Si–S glass (6 at.% Si and 94 at.% S); an ML model of a learned potential; density ρ: 1.93 g/cm^3
CuVO4·H2O (space group P-1); ML-r2SCAN+U; compression modulus: 49.7 GPa
NbB/CdTe (001) Schottky contact; ML-r2SCAN; interface energy per unit area: 1.66 J/m^2
Zr0.72Si0.17Pb0.11Ox glass; ML-r2SCAN with HSE06's shift (remark: a learned potential made the glass; this method failed a lab check); predicted Tauc gap: 4.70 eV
copper tantalum oxide (CuTa2O6) (space group C2, monoclinic); ML-r2SCAN; conduction-band effective mass: 7.9 m_e
magnesium tungsten oxide (Mg3WO6) (space group R-3, rhombohedral), H interstitial; ML-r2SCAN with HSE06 band edges (remark: further charges may be stable); (+/0) donor level above the valence band: 3.79 eV
amorphous Hf72Cr28 oxynitride with 50% N; ML-r2SCAN+rVV10 (remark: a learned potential made the glass); energy of formation ΔE_f: -2.38 eV atom⁻¹
Nd3Sc5O12 (space group Ia-3d); ML-r2SCAN (remark: without LO-TO splitting); highest optical phonon frequency at Γ: 736 cm⁻¹